Machine-learning estimates, not calculations

{"formula": "V(110) on Ru-ended RuSi(111) (caesium chloride structure)", "xc": "ML-r2SCAN+rVV10", "remark": "this method has passed no lab check, and failed one on pairs that react", "work of separation [J/m²]": 4.88}
{"formula": "Mn₃Ga (001) grown on Cu₂ZnGeS₄ (110)", "xc": "ML-r2SCAN+rVV10", "remark": "this method failed a lab check: work of separation", "work of separation [J/m²]": 2.07}
{"formula": "AlN (10-10) grown on Sr₂Sn (001)", "xc": "ML-r2SCAN+rVV10", "work of separation [J/m²]": 1.34}
{"formula": "Sc₂Se₃ (001) grown on SiGe (110)", "xc": "ML-r2SCAN+rVV10", "work of separation [J/m²]": 1.34}
{"formula": "I4/mcm CsN3(100) on P-3m1 CaI2(0001)", "xc": "ML-r2SCAN+rVV10", "work of separation [J/m²]": 0.18}
{"formula": "TeO₂ (100) grown on ZnWO₄ (010)", "xc": "ML-r2SCAN+rVV10", "work of separation [J/m²]": 0.41}
{"formula": "HoTl (110) grown on FeSn (20-21)", "xc": "ML-r2SCAN+rVV10", "work of separation [J/m²]": 2.05}
{"formula": "Nb₃Si₂ (100) grown on ZnSe (110)", "xc": "ML-r2SCAN+rVV10", "remark": "this method failed a lab check: work of separation", "work of separation [J/m²]": 1.9}
{"formula": "YbHg (111) grown on CaHCl (001)", "xc": "ML-r2SCAN+rVV10", "remark": "this method failed a lab check: work of separation", "work of separation [J/m²]": 0.38}
{"formula": "P4132 Mo3Al2C(100) on I41/a SrWO4(101)", "xc": "ML-r2SCAN+rVV10", "remark": "this method failed a lab check: work of separation", "work of separation [J/m²]": 0.95}
{"formula": "PrCd (110) grown on CuInS₂ (103)", "xc": "ML-r2SCAN+rVV10", "remark": "this method failed a lab check: work of separation", "work of separation [J/m²]": 2.15}
{"formula": "Cu (110) grown on SiTe₂ (01-11)", "xc": "ML-r2SCAN+rVV10", "work of separation [J/m²]": 1.89}